{"formula": "Li4SrBi2", "sg": "R-3m", "case": "at 300 K", "xc": "ML-r²SCAN+rVV10", "isotope-pure lattice thermal conductivity (LTC) [W m-1 K-1]": 3.13}
{"formula": "Zr3Ni4Bi3Sb", "sg": "R3", "case": "at 300 K", "xc": "ML-r²SCAN", "isotope-pure lattice thermal conductivity (LTC) [W m-1 K-1]": 6.5}
{"formula": "triclinic Br16 Ca1 Cd1 K6 Rb6", "sg": "P1, triclinic", "case": "at 300 K", "xc": "ML-r²SCAN+rVV10", "isotope-pure lattice thermal conductivity (LTC) [W m-1 K-1]": 0.41}
{"formula": "triclinic Cs1 S7 Sc1 Th1 Y2", "sg": "P-1, triclinic", "case": "at 300 K", "xc": "ML-r²SCAN", "isotope-pure lattice thermal conductivity (LTC) [W m-1 K-1]": 1.76}
{"formula": "ZrBSbAs2O11", "sg": "P1", "case": "at 300 K", "xc": "ML-r²SCAN", "isotope-pure lattice thermal conductivity (LTC) [W m-1 K-1]": 6.1}
{"formula": "monoclinic Cu1 Ga2 Rh1 S5", "sg": "Cm, monoclinic", "case": "temperature: 300", "xc": "ML-r²SCAN", "direction-averaged phonon thermal conductivity of the isotopically pure crystal at 300 K from the Boltzmann transport equation with r2SCAN [W m-1 K-1]": 12.1}
{"formula": "tetragonal As1 Ga2 Sb1", "sg": "I-42d, tetragonal", "case": "temperature: 300", "xc": "ML-r²SCAN", "direction-averaged phonon thermal conductivity of the isotopically pure crystal at 300 K from the Boltzmann transport equation with r2SCAN [W m-1 K-1]": 23.0}
{"formula": "tetragonal Ga2 Ge1 Te1", "sg": "I-42d, tetragonal", "case": "temperature: 300", "xc": "ML-r²SCAN+rVV10", "direction-averaged phonon thermal conductivity of the isotopically pure crystal at 300 K from the Boltzmann transport equation with r2SCAN [W m-1 K-1]": 11.3}
{"formula": "cubic yttrium hydride oxide", "sg": "F-43m, cubic", "case": "temperature: 300", "xc": "ML-r²SCAN", "direction-averaged phonon thermal conductivity of the isotopically pure crystal at 300 K from the Boltzmann transport equation with r2SCAN [W m-1 K-1]": 35}
{"formula": "trigonal B2 Mo1 S4", "sg": "P3m1, trigonal", "case": "temperature: 300", "xc": "ML-r²SCAN+rVV10", "direction-averaged phonon thermal conductivity of the isotopically pure crystal at 300 K from the Boltzmann transport equation with r2SCAN [W m-1 K-1]": 124}
{"formula": "monoclinic As2 Ga4 Sn1 Te1", "sg": "C2/c, monoclinic", "case": "at 300 K", "xc": "ML-r²SCAN+rVV10", "isotope-pure lattice thermal conductivity (LTC) [W m-1 K-1]": 11.2}
{"formula": "cubic Ba7 Cd4 Sb8", "sg": "Pa-3, cubic", "xc": "ML-r²SCAN+rVV10", "direction-averaged phonon thermal conductivity of the isotopically pure crystal at 300 K from the Boltzmann transport equation with r2SCAN [W m-1 K-1]": 0.79}
{"formula": "triclinic magnesium wolframate", "sg": "P-1, triclinic", "xc": "ML-r²SCAN", "direction-averaged phonon thermal conductivity of the isotopically pure crystal at 300 K from the Boltzmann transport equation with r2SCAN [W m-1 K-1]": 2.70}
{"formula": "rhombohedral Mg4 S1 Se3", "sg": "R3m, rhombohedral", "case": "at 300 K", "xc": "ML-r²SCAN+rVV10", "isotope-pure lattice thermal conductivity (LTC) [W m-1 K-1]": 18.4}
{"formula": "orthorhombic Ba2 Hf3 S8", "sg": "Pmmn, orthorhombic", "case": "at 300 K", "xc": "ML-r²SCAN+rVV10", "isotope-pure lattice thermal conductivity (LTC) [W m-1 K-1]": 2.43}
{"formula": "NaAlSi2O6", "sg": "C2/c", "case": "at 300 K", "xc": "ML-r²SCAN", "isotope-pure lattice thermal conductivity (LTC) [W m-1 K-1]": 9.5}